Machine-learning estimates (not first-principles results).

| formula | space group | system | functional | remark | result |
|---|---|---|---|---|---|
| interface of In$_{0.5625}$Al$_{0.1875}$Ga$_{0.25}$As with InAlSb (6.25% In) on a (001) InP substrate | - | - | ML-HSE06 + spin-orbit coupling | this method failed a lab check | conduction band offset of In$_{0.0625}$Al$_{0.9375}$Sb with respect to In$_{0.5625}$Al$_{0.1875}$Ga$_{0.25}$As 0.7 eV |
| P-6m2 MoC(10-10) on I41/amd HfSiO4(100) | - | - | ML-r2SCAN+rVV10 with HSE06 band edges | this method failed a lab check | Schottky barrier height for electrons 3.1 eV |
| Pd | - | dilute Sr impurity | ML-r²SCAN | - | solution enthalpy referenced to the pure solute element -0.6 eV |
| Mg$_4$Sc$_4$Co$_4$Cu$_3$Ni | Cmcm | - | ML-r²SCAN | - | formation enthalpy -0.2 eV per atom |
| non-crystalline AsSbS (atomic ratio As:Sb:S = 21:9:70) | - | - | ML-r2SCAN+D3 | a learned potential made the glass | formation energy 0.0 eV per atom |
| interface of β-(In$_{0.125}$Ga$_{0.875}$)$_2$O$_3$ with β-Al$_{1.25}$In$_{0.5}$Ga$_{0.25}$O$_3$ on a ($\bar{2}$01) β-Al$_{0.25}$Ga$_{1.75}$O$_3$ substrate | - | - | an ML model of a dielectric-dependent hybrid + spin-orbit coupling | this method failed a lab check | valence band offset of β-In$_{0.25}$Ga$_{1.75}$O$_3$ with respect to β-Al$_{1.25}$In$_{0.5}$Ga$_{0.25}$O$_3$ 0.0 eV |
| Rb3SrF7 | Cm | - | ML-r²SCAN | - | electron effective mass m* 14 m₀ |
| non-crystalline TeSe (atomic ratio Te:Se = 84:16) | - | - | ML-r2SCAN+D3 | a learned potential made the glass | formation energy 0.1 eV per atom |
| Y$_2$Zn$_3$Cu$_6$Sn | Pnnm | - | ML-r²SCAN | - | shear modulus G 48 GPa |
| Cs3Ti2VBr12 | P21 | - | ML-r2SCAN+U+rVV10 | - | hole eff. mass 12 m₀ |
| YLu$_3$Sc$_{16}$O$_4$ | Cmcm | O vacancy ($\mathrm{V_{O}}$) diffusion, path: the easiest | ML-r2SCAN on a learned potential's paths | - | migration barrier 2.5 eV |
| Ti$_2$Pd$_2$C | R$\bar{3}$m | - | ML-r²SCAN | - | plasma frequency ω$_p$ 3.9 eV |
| CaF2 | Fm-3m | F vacancy | ML-HSE | further charges may be stable | (-1/0) thermodynamic transition level above the valence band edge 8.6 eV |
| Tl$_5$BiO$_4$ | R3 | - | ML-HSE | - | estimated band gap E$_g$ 2.0 eV |
| WMnIr$_2$ | R3m | - | ML-r²SCAN | - | formation enthalpy -0.3 eV per atom |
| NbRh on ZnTe(110) | - | - | ML-r²SCAN | - | interfacial energy γ 0.8 J m-2 |
| I4/mmm Pr$_2$O$_2$Te(101)/Pnma SrCO$_3$(001) stack | - | - | ML-r2SCAN+rVV10 | this method failed a lab check | interface separation energy 1.0 J m-2 |
| a-Ta$_2$Zr$_2$O$_9$ on top of Ge | - | - | ML-r2SCAN with hybrid band edges | a learned potential made the glass; this method failed a lab check | electron tunneling barrier 1.9 eV |
| MoCr(13$\bar{4}$0) | P6$_3$/m | - | ML-r²SCAN | - | specific surface energy 2.9 J m-2 |
| SrHfO3/BaZr0.75Sn0.25O3 on SrSnO3(001) | - | - | an ML model of a dielectric-dependent hybrid + spin-orbit coupling | this method failed a lab check | conduction band offset of BaZr$_{0.75}$Sn$_{0.25}$O$_3$ with respect to SrHfO$_3$ -0.7 eV |
| Ir(001) on top of anti-anatase-type Mo$_2$N(001) | - | - | ML-r2SCAN+rVV10 | this method failed a lab check | work of interfacial separation per unit area 4.7 J m-2 |
| BaMn$_4$S$_8$ | R$\bar{3}$m | - | ML-r²SCAN | - | plasma frequency ω$_p$ 1.7 eV |
| Ca$_2$Zn$_3$O$_5$ | Cmmm | $\mathrm{O_{i}}$ migration, ion charge: -2, path: the easiest | ML-r2SCAN on a learned potential's paths | - | migration barrier 0.8 eV |
| ordered Si$_{0.5}$Sn$_{0.5}$AuSe$_2$ | C2/m | - | ML-HSE | - | estimated band gap E$_g$ 1.0 eV |
| AuSnSbTe$_3$ | P2$_1$ | - | ML-r2SCAN+rVV10 | - | electron effective mass m* 0.26 m₀ |
| Sr$_2$Y$_3$V$_3$O$_{13}$ | P6$_3$/m | - | ML-r2SCAN+U | - | formation enthalpy -3.2 eV per atom |
| C$_{16}$H$_{14}$N$_2$OS | P2$_1$ | - | ML-r²SCAN | - | hole eff. mass 10 m₀ |
| non-crystalline AgTeSeS (atomic ratio Ag:Te:Se:S = 46:5:46:3) | - | - | ML-r²SCAN | a learned potential made the glass | ε$_s$ 22 |
| MnPt$_3$(CrO$_4$)$_6$ | R3 | - | ML-HSE | - | estimated band gap E$_g$ 1.3 eV |
| Bi$_2$ZnPdO$_6$(21$\bar{3}$1) | R3 | - | ML-r²SCAN | - | specific surface energy 0.9 J m-2 |
| La$_3$Pd$_2$Ag | Cmmm | - | ML-r²SCAN | - | incompressibility 66 GPa |
| Mg(0001)–ML Bi$_2$Te$_3$ interface | - | - | ML-r2SCAN+rVV10 with HSE06 band edges | this method failed a lab check | Schottky barrier height for electrons -0.9 eV |